Surrogate-model predictions

α-aluminum(III) oxide, Ge_Al-Na_Al complex by ML-estimated HSE06 hybrid DFT (remark: shallow levels aren't counted) => (1-/3-) level relative to the valence band maximum 6.47 eV
monoclinic HfO2 (P21/c), Mn on Hf's site next to interstitial Hf by estimated HSE06 hybrid DFT => Eb (Mn_Hf[0] + Hfᵢ[4+] -> (Mn_Hf–Hfᵢ)[4+], positive means attraction) 0.86 eV
h-boron nitride, La_B-Sr_B complex by ML-predicted HSE06 hybrid DFT => Eb (La_B[0] + Sr_B[0] -> (La_B–Sr_B)[0], positive means attraction) 1.64 eV
monoclinic zirconium(IV) oxide (#14), Si_Zr-W_Zr complex by ML-HSE06 hybrid DFT => Eb (neutral defects, positive means attraction) 0.13 eV
wurtzite BeO (P63mc), Hf on Be's site next to Mo on Be's site by estimated HSE06 hybrid DFT (remark: shallow levels aren't counted) => (1+/0) level relative to the valence band maximum 6.42 eV
3C-SiC (F-43m), Be on Si's site next to Ge on Si's site by estimated HSE06 hybrid DFT => Eb (Be_Si[1-] + Ge_Si[0] -> (Be_Si–Ge_Si)[1-], positive means attraction) -0.03 eV
diamond-cubic Ge (Fd-3m), Te on Ge's site next to interstitial Na by estimated HSE06 hybrid DFT (remark: shallow levels aren't counted) => (3+/1+) level relative to the valence band maximum 0.41 eV
c-elemental silicon, Te_Si-Ti_Si complex by ML-HSE06 hybrid DFT => Eb (Te_Si[2+] + Ti_Si[0] -> (Te_Si–Ti_Si)[2+], positive means attraction) 0.49 eV
α-quartz silicon(IV) oxide, Scᵢ diffusion, charge state +3 by ML-predicted r2SCAN meta-GGA => migration barrier 0.48 eV
wurtzite ZnO (P63mc), Ti on Zn's site next to interstitial Fe by ML-predicted HSE06 hybrid DFT (remark: shallow levels aren't counted) => (3+/2+) level relative to the valence band maximum 1.28 eV
β-gallium sesquioxide (#12), F_O-Te_O complex by ML-predicted HSE06 hybrid DFT (remark: shallow levels aren't counted) => (3+/1+) level relative to the valence band maximum 1.27 eV
monoclinic indium gallium zinc oxide (#10), Sb_In-Sb_In complex, compositionally ordered alloy by ML-predicted HSE06 hybrid DFT => Eb (Sb_In[2+] + Sb_In[2+] -> (Sb_In–Sb_In)[4+], positive means attraction) -1.15 eV
wurtzite gallium mononitride, V_Ga-mediated Zr_Ga diffusion, charge state -2 by estimated r2SCAN meta-GGA => migration barrier 2.39 eV
Si2N2O (Cmc21), La on Si's site next to a vacancy of O by estimated HSE06 hybrid DFT => Eb (La_Si[1-] + V_O[0] -> (La_Si–V_O)[1-], positive means attraction) 1.5 eV
zinc blende gallium monoarsenide, K_Ga-Sn_Ga complex by ML-predicted HSE06 hybrid DFT => Eb (K_Ga[2-] + Sn_Ga[1+] -> (K_Ga–Sn_Ga)[1-], positive means attraction) 0.51 eV
fluorite-type calcium difluoride, Taᵢ diffusion, charge state +3 by ML-predicted r2SCAN meta-GGA => migration barrier 2.34 eV